1. BiAlB2O6 (space group No. 148), Al_i migration, ion charge: 3, path: the easiest: ML-HSE06 on a learned potential's paths migration barrier 1.6 eV
2. CaCdHf2O6 (space group R3): ML-r²SCAN and HSE06 static permittivity 16
3. AlPdPr (space group No. 109): ML-r2SCAN meta-GGA plasma frequency 3.1 eV
4. cubic GaAs (110) deposited on tetragonal LaCuOS (102): ML-r²SCAN+rVV10 (remark: this method failed a lab check) work of separation 0.7 J/m²
5. In4ZrTmRbSiSe12 (space group No. 160): ML-GW (G0W0 from HSE06) (remark: 4f levels left out) estimated band gap 2.1 eV
6. TaNbSiYOx glass (Ta:Nb:Si:Y = 29:25:25:21): ML-r²SCAN with HSE06's shift (remark: a learned potential made the glass; this method failed a lab check) estimated Tauc gap 4.6 eV
7. tetragonal Ni2B (110)/cubic InP (110) interface: ML-r²SCAN+rVV10 with HSE06 band edges (remark: this method failed a lab check) electron barrier 0.4 eV
8. W dissolved in Pt at 550 K: ML-r2SCAN meta-GGA free energy of segregation to grain boundaries 0.0 eV
9. hexagonal NbB2 (10-11) deposited on rock-salt LiF (100): ML-r²SCAN+rVV10 (remark: this method failed a lab check) work of separation 0.5 J/m²
10. AlTaTiOx glass (Al:Ta:Ti = 66:24:10): ML-r²SCAN+rVV10 (remark: a learned potential made the glass) formation energy -3.2 eV/atom
11. hexagonal TaS2 (0001) deposited on CsCl-type NdHg (110): ML-r²SCAN+rVV10 (remark: this method failed a lab check) work of separation 2.1 J/m²
12. AlIn3Sb4 (space group No. 215), tin at the indium position: ML-r²SCAN+rVV10 with HSE06 band edges (remark: further charges may be stable) transition level above valence band (+1/0) 0.9 eV